Surrogate-model predictions

Task: estimate the surrogate r2SCAN+rVV10 result for rock-salt thorium monoselenide (100) on orthorhombic AuSn₄ (110).
Answer: ideal work of separation 1.67 J/m^2

Q: What does surrogate r2SCAN+rVV10 give for K(110) on BaWO4(101) (scheelite structure) (remark: this method failed a lab check: a work of adhesion's change between two substrates)?
A: The ideal work of separation is 0.63 J/m^2.

Q: What does surrogate r2SCAN+rVV10 give for tetragonal titanium trialuminide (101) on tetragonal HfSiS (001)?
A: The ideal work of separation is 1.3 J/m^2.

Task: estimate the surrogate r2SCAN+rVV10 result for orthorhombic Fe₃Al₂Si₄ (010) on c-BN (110) (remark: this method failed a lab check: work of separation).
Answer: ideal work of separation 2.12 J/m^2

Task: estimate the surrogate r2SCAN+rVV10 result for fcc aluminum (111) on orthorhombic dimolybdenum carbide (111).
Answer: ideal work of separation 3.85 J/m^2

Q: What does surrogate r2SCAN+rVV10 give for hexagonal carbon (0001) on monoclinic indium germanate (110) (remark: this method failed a lab check: work of separation)?
A: The ideal work of separation is 0.28 J/m^2.

Q: What does surrogate r2SCAN+rVV10 give for F-43m GaP(110) on Fm-3m RbCl(110)?
A: The ideal work of separation is 0.29 J/m^2.

Q: What does surrogate r2SCAN+rVV10 give for hexagonal LaGa₂ (0001) on tetragonal zirconium monosulfide (001)?
A: The ideal work of separation is 1.55 J/m^2.

Q: What does surrogate r2SCAN+rVV10 give for rhombohedral Pt₂Te₃ (0001) on orthorhombic iridium monosilicide (011)?
A: The ideal work of separation is 0.98 J/m^2.

Task: estimate the surrogate r2SCAN+rVV10 result for hexagonal beryllium (0001) on hexagonal Ru₇B₃ (101̄0).
Answer: ideal work of separation 4.71 J/m^2

Task: estimate the surrogate r2SCAN+rVV10 result for pyrochlore bismuth ruthenate (111) on hexagonal boron nitride (0001) (remark: this method failed a lab check: work of separation).
Answer: ideal work of separation 0.44 J/m^2

Task: estimate the surrogate r2SCAN+rVV10 result for tetragonal Ca₄As₂O (001) on cubic thallium hexachloroplatinate (100).
Answer: ideal work of separation 0.48 J/m^2